AsHIn2O5 (P-1) was studied in ML-DFT-r2SCAN, where its electron band mass equals 0.3 m0.
Within ML-DFT-r2SCAN, PdF2 (P212121) is found to have a total (electronic + ionic) dielectric constant of 5.7.
Ta3B4 on AlGaN2 (000-1) was studied in ML-DFT-r2SCAN, where its interface energy equals 1.1 J m-2.
P-4m2 AlGaAs2(001) [zincblende (100)] on P31c Si3N4(10-10) was studied in ML-r²SCAN+rVV10 with HSE06 band edges, where its hole barrier from AlGaAs2 into Si3N4 equals 1.5 eV.
The Ba_Sn + Sn_Ba antisite pair in Ba2S4Sn (I4/mmm) (charge: 0) was studied in ML-DFT-r2SCAN, where its ΔE for site exchange of a nearby atom pair equals 3.9 eV.
RbBaAs (F-43m) was studied in ML-DFT-r2SCAN (remark: without LO-TO splitting), where its highest Γ-point phonon frequency equals 112 1/cm.
SiCa2Mg3 (Cm) was studied in ML-DFT-r2SCAN, where its bulk elastic modulus equals 36 GPa.
Within ML-DFT-HSE06, antisite N on the Sc sublattice in NSc (P63mc) (remark: further charges may be stable) is found to have an ε(0/1-) − E_v of 2.0 eV.
Within ML-DFT-r2SCAN, BLa2N3(10-1) surface (C2/c) is found to have a valence band maximum below the vacuum level of 3.2 eV.
amorphous Si0.685C0.076N0.239:H (8 at.% H, density 2.788 g/cm³) was studied in ML-DFT-r2SCAN (remark: a learned potential made the glass), where its static dielectric constant ε_0 equals 15.
Within ML-DFT-r2SCAN, H4NO7P2V (P21/c) is found to have an elastic shear modulus of 34 GPa.
Ag2Na2Te4Th(10-1) surface (C2/m) was studied in ML-RPBE, where its RPBE-calculated hydrogen adsorption energy ΔE_H* equals 1.2 eV.